Rough figures, taken from calculations and perturbed at random

## m-HfO2, Ba on Hf's site next to Sn on Hf's site
approximate HSE06 results
remark: the host may rearrange around Ba_Hf–Sn_Hf(0); the host may rearrange around Ba_Hf(0)
fixed-charge binding energy (q = 0): 0.72 eV